Approximate values from a learned model for materials that may not exist (not first-principles results)

Sc3Fe2Ge4 (P-1), Ge and Sc on each other's sites, charge: 0 by ML-r2SCAN -> energy to exchange two nearby atoms 2.71 eV
Cu3RuTi4 (P4/mmm), Cu_Ru + Ru_Cu antisite pair, charge: 0 by ML-r2SCAN -> energy to exchange two nearby atoms -0.12 eV
GaNi (P2_13), Ga_Ni + Ni_Ga antisite pair, charge: 0 by ML-r2SCAN -> energy to exchange two nearby atoms 1.83 eV
AgPd2Co (P4/mmm), Pd_Co + Co_Pd antisite pair, charge: 0 by ML-r2SCAN -> energy to exchange two nearby atoms 0.21 eV
Hf4ON3 (Pm-3m), N_O + O_N antisite pair, charge: 0 by ML-r2SCAN -> energy to exchange two nearby atoms -0.39 eV
PtMg2O4 (P4_322), Pt_Mg + Mg_Pt antisite pair, charge: 0 by ML-r2SCAN -> energy to exchange two nearby atoms 1.87 eV
In16Ca8O31S (R3m), S_In + In_S antisite pair, charge: 0 by ML-r2SCAN -> energy to exchange two nearby atoms 4.04 eV
cupric tungstate (P-1), Cu_W + W_Cu antisite pair, charge: 0 by ML-r2SCAN -> energy to exchange two nearby atoms 3.29 eV
La2Mn2O3S2 (I4/mmm), La and Mn on each other's sites, charge: 0 by ML-r2SCAN -> energy to exchange two nearby atoms 2.90 eV
ammonium tetrafluoroaluminate (P4_2/mbc), Al_N + N_Al antisite pair, charge: 0 by ML-r2SCAN -> energy to exchange two nearby atoms 6.63 eV
Bi2Te2S (R-3m), Te_S + S_Te antisite pair, charge: 0 by ML-r2SCAN -> energy to exchange two nearby atoms 0.52 eV
Ga2Rh3S2 (R-3m), Ga_Rh + Rh_Ga antisite pair, charge: 0 by ML-r2SCAN -> energy to exchange two nearby atoms 2.42 eV